Surrogate-model predictions

crystal, functional, remark, W_sep [J/m2]
film of orthorhombic CoB(001) on monoclinic Ni3Sn4(100), estimated r²SCAN+rVV10, -, 4.03
film of orthorhombic V3B4(112) on cubic Fe(110), estimated r²SCAN+rVV10, -, 4.73
film of tetragonal Rb2HgO2(101) on trigonal CaMg2Bi2(0001), estimated r²SCAN+rVV10, -, 0.78
film of rhombohedral RbTbSe2(10-14) on cubic ZnTe(110), estimated r²SCAN+rVV10, -, 0.39
film of hexagonal Ti(0001) on cubic CaSe(100), estimated r²SCAN+rVV10, this method failed a lab check: work of separation, 1.25
film of pyrochlore Bi2Ir2O7(110) on monoclinic ScNbO4(110), estimated r²SCAN+rVV10, this method failed a lab check: work of separation, 2.5
film of orthorhombic Ti9Se2(010) on cubic Rb2O(100), estimated r²SCAN+rVV10, this method failed a lab check: work of separation, 0.4
film of cubic CsPbF3(110) on rhombohedral AlF3(10-14), estimated r²SCAN+rVV10, -, 1.3